A fitted model's guesses for real and hypothetical materials (not calculations)

Crystal	Space group	Case	Functional	Remark	Result
Ag2BaS2(0001)/KrF2(101) heterointerface	-	-	ML-r²SCAN+rVV10 with HSE06 band edges	-	valence band discontinuity ΔEv (positive if higher in Ag2BaS2) 3.10 eV
P63/mmc PdTe(10-11) on Fm-3m CaO(100)	-	-	ML-r²SCAN+rVV10 with HSE06 band edges	this method failed a lab check	Schottky barrier height for electrons 3.34 eV
SnGe5Si	P2221	Sb on Ge's site	ML-r²SCAN with HSE06 band edges	further charges may be stable	E(+/0) - E_VBM 0.81 eV
ZrMo2(100) on Ba5Ta4O15(0001)	-	-	ML-r²SCAN+rVV10 with HSE06 band edges	this method failed a lab check	Schottky barrier height for electrons 0.43 eV